cubic NiAl(110) deposited on hexagonal AuSn(10-10) was studied in ML-r2SCAN+rVV10 (remark: this method failed a lab check), where its W_sep equals 1.80 J m⁻².

hexagonal BaAg5(11-21) deposited on cubic Lu2O3(110) was studied in ML-r2SCAN+rVV10 (remark: this method failed a lab check), where its W_sep equals 1.04 J m⁻².

P63/mmc Os(0001) on Pnma YCuS2(100) was studied in ML-r2SCAN+rVV10 (remark: this method failed a lab check), where its W_sep equals 1.76 J m⁻².

I41/amd CaCrO4(100) on Pnma BaI2(001) was studied in ML-r2SCAN+rVV10 (remark: this method failed a lab check), where its W_sep equals 0.45 J m⁻².